Estimated by a model fitted to DFT

Calculations on a W_Ti substitution paired with an extra, interstitial oxygen atom in tetragonal SrTiO3 with ML-HSE06 yield a binding energy of the neutral pair of 1.98 eV.
Calculations on a Ni atom at an interstitial site beside interstitial F in wurtzite GaN with ML-HSE06 yield a binding energy with the Fermi level at the valence band's top of -0.08 eV.
Calculations on an extra, interstitial Si atom beside an extra, interstitial Cu atom in diamond cubic Si with ML-HSE06 yield a binding energy of the 0 complex of 1.43 eV.
Calculations on a complex of substitutional In on the Ga site and the Si_O substitutional defect at nearest-neighbour separation in beta-Ga2O3 (C2/m) with ML-estimated HSE06 yield a binding energy (positive if they attract) (In_Ga(0) + Si_O(0) → In_Ga–Si_O(0)) of -0.02 eV.
Calculations on interstitial potassium beside chlorine replacing a nitrogen atom in 2H-AlN with ML-predicted HSE06 yield an energy released by the reaction Cl_N(0) + K_i(+1) + e⁻ → Cl_N–K_i(0) of 0.94 eV.
With ML-estimated HSE06, we obtain for B at a site normally held by Al paired with interstitial Na at nearest-neighbour distance in α-Al2O3 a charge-neutral pair binding energy of 1.94 eV.
Calculations on the Cl_O-Ni_Zr complex in monoclinic ZrO2 (P21/c) with ML-HSE06 yield a charge-conserving binding energy for Cl_O(0) + Ni_Zr(-2) → Cl_O–Ni_Zr(-2) of 1.67 eV.
With ML-estimated HSE06, we obtain for the first-neighbour pair formed by Hf at a site normally held by Zn and F on the O sublattice in wurtzite ZnO (P63mc) a binding energy associated with F_O(+1) + Hf_Zn(+2) + 2 e⁻ → F_O–Hf_Zn(+1) of -0.76 eV.
Calculations on O on C's site next to interstitial vanadium (V, which isn't a vacancy) in C (Fd-3m) with surrogate HSE06 hybrid DFT yield a binding energy of the complex (positive if bound) for Fermi level at the valence band maximum of 0.05 eV.
With surrogate HSE06, we obtain for Fe on Si's site next to Fe on Si's site in α-quartz SiO2 (P3221) a binding energy of the pair in charge state +1 of 0.45 eV.
With ML-HSE06, we obtain for the F_C substitutional defect immediately neighbouring substitutional Te on the C site in 4H-SiC (P63mc) a binding energy when E_F lies at the conduction band's bottom of 2.01 eV.
Calculations on the S_N substitutional defect adjacent to one Co atom in an interstitial position in BN (F-43m) with ML-estimated HSE06 yield a binding energy of the pair in charge state +2 of -1.12 eV.
Calculations on a complex of In at a Zr site and a vacancy on the O site in HfZrO4 (Pc) (an ordered alloy) with surrogate HSE06 yield a binding energy (positive if they attract) (In_Zr(0) + v_O(+2) → In_Zr–v_O(+2)) of 0.61 eV.
With surrogate HSE06, we obtain for the N vacancy next to an O interstitial in β-Si3N4 a binding energy (attraction positive) for v_N(+1) + O_i(+1) → v_N–O_i(+2) of 3.03 eV.
With ML-estimated HSE06, we obtain for the O monovacancy in the first coordination shell of one Ag atom in place of a host Hf atom in ferroelectric orthorhombic HfO2 a binding energy (positive if they attract) (Ag_Hf(-3) + v_O(-1) → Ag_Hf–v_O(-4)) of 0.73 eV.
Calculations on a defect pair of a vacant As site and an interstitial vanadium atom in cubic AlAs with ML-predicted hybrid DFT (HSE06) yield an association energy (Va_As (q = 0) + vanadium_i (q = +1) ⇌ (Va_As–vanadium_i) (q = +1), energy released on pairing) of 1.7 eV.
With ML-predicted HSE06, we obtain for a complex of Nb on the Ga site and an As vacancy in zinc-blende GaAs (F-43m) a E_B (neutral) of 1.3 eV.
With ML-HSE06, we obtain for a nearest-neighbor pair of S substituting for O and Mg at a Zn site in InGaZnO4 (P2/m) (an ordered alloy) a binding energy with pair and constituents neutral of -0.2 eV.
With estimated HSE06, we obtain for a complex of indium in place of one germanium atom and a nitrogen atom at an interstitial site in germanium a binding energy (attraction positive) for In_Ge(-1) + N_i(+1) → In_Ge–N_i(0) of 0.75 eV.
With estimated HSE06, we obtain for Ta in place of one Y atom beside substitutional Nb on the Y sublattice in cubic Y2O3 (Ia-3) a binding energy in the neutral charge state of 0.43 eV.
With ML-estimated HSE06, we obtain for Br at a site normally held by O adjacent to the In_Al substitutional defect in rhombohedral perovskite LaAlO3 a complex binding energy with E_F at the valence band's top of 0.02 eV.
Calculations on the Si_Be-Fe_i complex in wurtzite BeO with ML-predicted HSE06 yield a complex binding energy for total charge -4 of 1.32 eV.
Calculations on the In_Ge-Mg_Ge pair in rutile GeO2 (P42/mnm) with estimated HSE06 yield a fixed-charge binding energy for In_Ge(-1) + Mg_Ge(-2) → In_Ge–Mg_Ge(-3) of -0.84 eV.
Calculations on a complex of an interstitial Cl atom and the Se_O substitutional defect at nearest-neighbour separation in bixbyite In2O3 with surrogate HSE06 yield an energy released by the reaction Se_O(0) + Cl_i(+1) → Se_O–Cl_i(+1) of 0.14 eV.